# Surrogate-model predictions for materials that may not exist (not first-principles results)

ML-hybrid DFT (HSE06) predicts that substitutional sulfur on the chlorine site in cubic Na6CdCl8 (space group Fm-3m, No. 225) (remark: further charges may be stable) has a (+/0) thermodynamic transition level above the valence band edge of 1.74 eV.
ML-r2SCAN with HSE06 band edges predicts that substitutional nitrogen on the oxygen site in rhombohedral In3FeO6 (space group R-3, No. 148) (remark: further charges may be stable) has a (+/0) thermodynamic transition level above the valence band edge of 1.08 eV.